| crystal | functional | remark | estimated optical band gap (Tauc) [eV] |
|---|---|---|---|
| amorphous Hf41Nb29Zr30 oxide | ML-r²SCAN with HSE06's shift | a learned potential made the glass; this method failed a lab check | 4.40 |
| amorphous Al34As28P17Sb21 | ML-r²SCAN with HSE06's shift | a learned potential made the glass; this method failed a lab check | 1.24 |
| amorphous Se24Te39Y37 | ML-r²SCAN with HSE06's shift | a learned potential made the glass; this method failed a lab check | 1.78 |
| amorphous B93Zn7 oxide | ML-r²SCAN with HSE06's shift | a learned potential made the glass; this method failed a lab check | 7.17 |
| amorphous Hf0.6Ge0.36Zr0.04O2 | ML-r²SCAN with HSE06's shift | a learned potential made the glass; this method failed a lab check | 5.21 |
| amorphous Sb22Si21As22Te35 | ML-r²SCAN with HSE06's shift | a learned potential made the glass; this method failed a lab check | 0.70 |
| amorphous Y0.52Zr0.48OxNy (N/(N+O) = 0.3) | ML-r²SCAN with HSE06's shift | a learned potential made the glass; this method failed a lab check | 3.45 |
| amorphous Co9Se16Te59Ti16 | ML-r²SCAN with HSE06's shift | a learned potential made the glass; this method failed a lab check | 0.93 |
| amorphous K2O/Na2O-doped TiO2 (10 mol% K2O and 7.6 mol% Na2O) | ML-r²SCAN with HSE06's shift | a learned potential made the glass; this method failed a lab check | 4.23 |
| amorphous Nb94Co6 oxynitride with 42% N | ML-r²SCAN with HSE06's shift | a learned potential made the glass; this method failed a lab check | 2.96 |
| amorphous Ga0.58In0.42O1.5 | ML-r²SCAN with HSE06's shift | a learned potential made the glass; this method failed a lab check | 2.56 |
| amorphous As24Ba32Se18Te26 | ML-r²SCAN with HSE06's shift | a learned potential made the glass; this method failed a lab check | 1.58 |
| amorphous B6Ga11P25Te58 | ML-r²SCAN with HSE06's shift | a learned potential made the glass; this method failed a lab check | 0.71 |
| amorphous B69Al23Sc8 oxide | ML-r²SCAN with HSE06's shift | a learned potential made the glass; this method failed a lab check | 6.65 |
| amorphous Al2O3-Ta2O5-La2O3 (39 mol% Ta2O5 and 6 mol% La2O3, balance Al2O3) | ML-r²SCAN with HSE06's shift | a learned potential made the glass; this method failed a lab check | 4.99 |
| amorphous Ge52As19Te20Se9 | ML-r²SCAN with HSE06's shift | a learned potential made the glass; this method failed a lab check | 0.41 |